# Output of a DFT surrogate (not first-principles results)

a CaO(100)/Nd2O3(01-11) junction was studied in ML-r²SCAN+rVV10 with HSE06 band edges (remark: 4f levels left out), where its valence offset (film less substrate) equals 0.22 eV.
Within an ML model of a learned potential, amorphous Si77Ta23 oxynitride with 23% N is found to have a density of 3.69 g/cm³.
Ca solute in Al at 800 K was studied in ML-r²SCAN, where its free energy of segregation to grain boundaries equals -1.06 eV.
Within ML-HSE06, orthorhombic K2Li4AsP in Pmm2, no. 25 is found to have a predicted band gap of 1.51 eV.